1. ZrC (100)/SnS monolayer junction: ML-r²SCAN+rVV10 energy per unit area to separate the interface into unrelaxed slabs 0.91 J/m²
2. Cd solute in Cu at 600 K: ML-DFT-r2SCAN intergranular segregation free energy -0.50 eV
3. Ge8O7Se (R3m, rhombohedral), neutral selenium monovacancy, Se-rich: ML-r²SCAN+rVV10 formation enthalpy 3.17 eV
4. tetragonal HfO2 (100)/K2PdCl4 (201) interface: ML-r²SCAN+rVV10 with HSE06 band edges Ev(HfO2) - Ev(K2PdCl4) 0.19 eV
5. LiTi2Pb6 (P4_2/mnm, tetragonal): ML-DFT-r2SCAN bulk modulus B0 53 GPa
6. SrCoSi2O6 (C2/c, monoclinic): ML-r²SCAN+U and HSE06 static εr 8.3
7. interface of Al0.375Ga0.625As0.1875Sb0.8125 with GaP grown on GaSb(001): ML-HSE06+SOC (remark: this method failed a lab check) Ev(Al0.375Ga0.625As0.1875Sb0.8125) - Ev(GaP) 0.19 eV
8. SO3 (Ama2, orthorhombic), sulfur monovacancy: ML-r²SCAN+rVV10 with HSE06 band edges (remark: further charges may be stable) charge-state transition level (+1/0) referenced to the VBM 1.75 eV
9. Sc (Fd-3m, cubic), dilute-limit Nb incorporation: ML-DFT-r2SCAN solution enthalpy referenced to the pure solute element 0.75 eV
10. crystalline WN on top of HfSiO4: ML-DFT-r2SCAN (remark: a learned potential made the glass) work per unit area to separate the interface without relaxation 1.38 J/m²
11. BeGe2P2 (Pnna, orthorhombic): ML-DFT-HSE06 estimated energy gap 0.97 eV
12. amorphous Zr66Ti20W14 oxide: ML-r²SCAN+rVV10 (remark: a learned potential made the glass) Young's modulus E 116 GPa